Please note that all values here are machine-learned estimates of the indicated method's results, not actual calculations or measurements. Some random noise has been added.

The predicted interfacial work of separation for the Mo (110)-on-Sr-ended SrHfO3 (010) interface carrying 2/3 ML of oxygen (remark: this method failed a lab check: a work of adhesion's change between two substrates), using ML-r2SCAN+rVV10, is 1.1 J/m2.
The separation energy per unit area (after relaxation, impurity kept on the side that minimizes the energy) obtained with ML-r²SCAN for a layer of Ni (111) on a substrate of Hf-ended SrHfO3 (010) with 1.1e15 atoms/cm² of zirconium sandwiched between them (remark: not checked against measurements) is about 1.6 J/m2.
Within the ML-r²SCAN approximation, the relaxed separation work (lower of the values for leaving the impurity on the film or on the substrate) for Pd (111) on MgAl2O4 (001) with an amount of fluorine equivalent to 3/4 ML trapped beneath the film (remark: not checked against measurements) takes the value 0.7 J/m2.
Method: ML-r2SCAN+rVV10; property: relaxed interfacial work of separation; structure: Nb (110) on TiAl-ended Ti3AlC (111) with an amount of carbon equivalent to 0.25 ML where the two meet (remark: this method has passed no lab check, and failed one on pairs that react); value: 5.0 J/m2.
